A fitted model's guesses for possibly hypothetical materials.

- Mn3Nb4FeCo3W (P-62m): ML-r2SCAN plasma frequency 2.17 eV
- Ca4In2Cu10Ge3Pt6 (Pmm2): ML-r2SCAN plasma frequency 4.19 eV
- CaYb2AlSi5 (P-6m2): ML-r2SCAN plasma frequency 2.60 eV
- HfZr4Pt3 (I4/mmm): ML-r2SCAN plasma frequency 3.52 eV
- MgTiRuIr (F-43m): ML-r2SCAN plasma frequency 5.81 eV
- Mo2MnGaN (P4/mmm): ML-r2SCAN plasma frequency 4.14 eV
- CaMg4Zn2 (R-3m): ML-r2SCAN plasma frequency 5.34 eV
- LaSbPdCu (R3m): ML-r2SCAN plasma frequency 3.82 eV